CaAgP (space group Pnma, no. 62), P-site O, in the growth that favours it most; ML-r²SCAN with HSE06 band edges (remark: further charges may be stable); formation energy with Fermi level in mid gap: 2.8 eV
Ca₂BiSbO₆ (space group P2₁/c, no. 14), Ca-site Er, in the growth that favours it most; ML-r²SCAN with HSE06 band edges (remark: further charges may be stable); formation energy with Fermi level in mid gap: 0.5 eV
Li₂CuSnBS₅ (space group C222₁, no. 20), Cu-site Mg; an ML model of the study of a defect (r²SCAN, against HSE06's band edges) (remark: further charges may be stable); defect's formation energy in mid-gap, under the growth that favours it: 0.8 eV
Bi3(Se2O5)(SeO3)3F (space group P21), Be on Se's site; an ML model of the study of a defect (r²SCAN, against HSE06's band edges) (remark: further charges may be stable); defect's formation energy in mid-gap, under the growth that favours it: 2.2 eV
ordered Mg₀.₇₅Zn₀.₂₅O (space group Pmmm, no. 47), O-site F, in the growth that favours it most; ML-r²SCAN with HSE06 band edges (remark: further charges may be stable); formation energy with Fermi level in mid gap: 0.4 eV
SrCa₂O₃ (space group P-3m1, no. 164), Pt interstitial defect; an ML model of the study of a defect (r²SCAN, against HSE06's band edges) (remark: further charges may be stable); defect's formation energy in mid-gap, under the growth that favours it: 6.1 eV
ordered In₀.₂₅Ga₀.₇₅P (space group P-43m, no. 215), P-site Ni, in the growth that favours it most; ML-r²SCAN with HSE06 band edges (remark: further charges may be stable); formation energy with Fermi level in mid gap: 2.0 eV
SrGaTaO5 (space group C2/c), Zn on Ga's site, in the growth that favours it most; ML-r²SCAN with HSE06 band edges (remark: further charges may be stable); formation energy with Fermi level in mid gap: 0.5 eV
SrCaTiGeO₆ (space group Pc, no. 7), H interstitial defect, in the growth that favours it most; ML-r²SCAN with HSE06 band edges (remark: further charges may be stable); formation energy with Fermi level in mid gap: 0.8 eV
Mg2SiO4 (space group Imma), Si on Mg's site, in the growth that favours it most; ML-r²SCAN with HSE06 band edges (remark: further charges may be stable); formation energy with Fermi level in mid gap: 2.5 eV
InSb (space group P6₃mc, no. 186), In-site Sn; an ML model of the study of a defect (r²SCAN+rVV10, against HSE06's band edges) (remark: further charges may be stable); defect's formation energy in mid-gap, under the growth that favours it: 0.1 eV
ZrO2 (space group Pnma), interstitial O, in the growth that favours it most; ML-r²SCAN with HSE06 band edges (remark: further charges may be stable); formation energy with Fermi level in mid gap: 3.3 eV
P₂₈S₅ (space group Pc, no. 7), native S interstitial, in the growth that favours it most; ML-r²SCAN+rVV10 with HSE06 band edges (remark: further charges may be stable); formation energy with Fermi level in mid gap: 0.7 eV
Y2OS2 (space group P21/c), Cl on O's site, in the growth that favours it most; ML-r²SCAN with HSE06 band edges (remark: further charges may be stable); formation energy with Fermi level in mid gap: 1.1 eV
GaS (space group P-6m2, no. 187), S-site Cl, in the growth that favours it most; ML-r²SCAN+rVV10 with HSE06 band edges (remark: further charges may be stable); formation energy with Fermi level in mid gap: 1.1 eV
Sc2WO6 (space group P42/mnm), Cl on O's site, in the growth that favours it most; ML-r²SCAN with HSE06 band edges (remark: further charges may be stable); formation energy with Fermi level in mid gap: 1.1 eV
Y₃ONS₂ (space group C2/m, no. 12), native O interstitial, in the growth that favours it most; ML-r²SCAN with HSE06 band edges (remark: further charges may be stable); formation energy with Fermi level in mid gap: 2.2 eV
PbSnTe₂ (space group R3m, no. 160), Sn-site vanadium, in the growth that favours it most; ML-r²SCAN+rVV10 with HSE06 band edges (remark: further charges may be stable); formation energy with Fermi level in mid gap: 0.7 eV
NaAlO₂ (space group R-3m, no. 166), Al antisite on the Na site, in the growth that favours it most; ML-r²SCAN with HSE06 band edges (remark: further charges may be stable); formation energy with Fermi level in mid gap: 1.7 eV
BiSbO₄ (space group P-1, no. 2), Li interstitial defect; an ML model of the study of a defect (r²SCAN, against HSE06's band edges) (remark: further charges may be stable); defect's formation energy in mid-gap, under the growth that favours it: 0.5 eV
CdAl₄As₄Se (space group R3m, no. 160), vacant Al site, in the growth that favours it most; ML-r²SCAN with HSE06 band edges (remark: further charges may be stable); formation energy with Fermi level in mid gap: 2.5 eV
Cd₂GeSiP₄ (space group I-4, no. 82), P-site O, in the growth that favours it most; ML-r²SCAN with HSE06 band edges (remark: further charges may be stable); formation energy with Fermi level in mid gap: 2.2 eV
Tl2O (space group Fm-3m), Pb on Tl's site, in the growth that favours it most; ML-r²SCAN with HSE06 band edges (remark: further charges may be stable); formation energy with Fermi level in mid gap: 0.0 eV
MgTa₂Ir₃Sb₃ (space group Cc, no. 9), Sb-site B, in the growth that favours it most; ML-r²SCAN with HSE06 band edges (remark: further charges may be stable); formation energy with Fermi level in mid gap: 4.1 eV
InOF (space group P4/nmm), interstitial F, in the growth that favours it most; ML-r²SCAN with HSE06 band edges (remark: further charges may be stable); formation energy with Fermi level in mid gap: 2.1 eV
LiRaSb (space group P6₃/mmc, no. 194), native Sb interstitial, in the growth that favours it most; ML-r²SCAN+rVV10 with HSE06 band edges (remark: further charges may be stable); formation energy with Fermi level in mid gap: 2.2 eV
RbCu₃Te₂ (space group P-3m1, no. 164), Cu-site Mn; an ML model of the study of a defect (r²SCAN, against HSE06's band edges) (remark: further charges may be stable); defect's formation energy in mid-gap, under the growth that favours it: 1.1 eV
CaTiN₁₄ (space group Imma, no. 74), vacant Ti site, in the growth that favours it most; ML-r²SCAN with HSE06 band edges (remark: further charges may be stable); formation energy with Fermi level in mid gap: 4.0 eV
Cd₄Al₆WO₁₆ (space group I-43m, no. 217), Al antisite on the Cd site, in the growth that favours it most; ML-r²SCAN with HSE06 band edges (remark: further charges may be stable); formation energy with Fermi level in mid gap: 0.2 eV
NaB3Se5 (space group Pna21), B vacancy, in the growth that favours it most; ML-r²SCAN+rVV10 with HSE06 band edges (remark: further charges may be stable); formation energy with Fermi level in mid gap: 0.9 eV
ZnInAsSe (space group R3m, no. 160), H interstitial defect; an ML model of the study of a defect (r²SCAN+rVV10, against HSE06's band edges) (remark: further charges may be stable); defect's formation energy in mid-gap, under the growth that favours it: 1.5 eV
SiSeO (space group P2₁/c, no. 14), O antisite on the Se site, in the growth that favours it most; ML-r²SCAN+rVV10 with HSE06 band edges (remark: further charges may be stable); formation energy with Fermi level in mid gap: 1.1 eV